Task: estimate the ML-r2SCAN+rVV10 with HSE06 band edges result for the MgB2(10-11)/Cu2GeSe3(010) interface (remark: this method failed a lab check).
Answer: electron barrier -0.1 eV

Q: What does ML-HSE06 + SOC give for the ZnxCd1−xSe (x = 0.875)–ZnxMg1−xSe (x = 0.1875) heterointerface, strained to Hg0.4375Mg0.5625S (110) (remark: this method failed a lab check)?
A: The electron barrier from the first layer into the second is 0.5 eV.

Q: What does ML-DFT (PBEsol) give for the (001) surface of Hf3PbC2Bi in P2/m?
A: The work function is 4.4 eV.

Task: estimate the ML-r2SCAN+rVV10 result for IrTi2S5 in Cmcm.
Answer: plasma frequency 1.8 eV

Task: estimate the ML-r2SCAN+rVV10 result for a Re(0001) contact to single-layer SnS.
Answer: unrelaxed work of separation 2.7 J/m²

Task: estimate the ML-r2SCAN+U result for KV(HPO3)2 in Cmc21.
Answer: hole mass 4 m_e

Task: estimate the ML-r2SCAN meta-GGA result for an isolated Sn solute atom in body-centered cubic tantalum.
Answer: heat of solution from its element -0.4 eV

Task: estimate the ML-r2SCAN meta-GGA result for GaB4P5 in P21 (temperature: 300).
Answer: mean lattice thermal conductivity with one isotope of each element at 300 K by the Boltzmann equation in r2SCAN 85 W/(m K)

Task: estimate the ML-r2SCAN meta-GGA result for zirconium in platinum at 600 K.
Answer: free energy of segregation to grain boundaries -0.2 eV

Task: estimate the ML-r2SCAN+rVV10 result for K2Zr3HgSe6S2 in P-1.
Answer: mean electron effective mass 1.1 m_e

Task: estimate the ML-r2SCAN meta-GGA result for the (111) surface of AgP in Pm-3m.
Answer: work function 4.8 eV

Q: What does ML-r2SCAN meta-GGA give for Mg3In2Al in Cmmm?
A: The estimated band gap is 0.0 eV.

Q: What does ML-GW (G0W0 from r2SCAN) give for Ti6SnGe4W2O24 in I41/acd?
A: The estimated band gap is 2.0 eV.

Task: estimate the ML-HSE06 hybrid DFT result for Sr5Fe4Se11 in Pmn21.
Answer: estimated band gap 1.8 eV

Task: estimate the ML-r2SCAN meta-GGA result for AcTiNbO6 in P42/nnm.
Answer: hole mass 1.9 m_e

Q: What does ML-r2SCAN meta-GGA give for Sb-N glass (46 at.% N, balance Sb, density 2.591 g/cm³) (remark: a learned potential made the glass)?
A: The static dielectric constant is 23.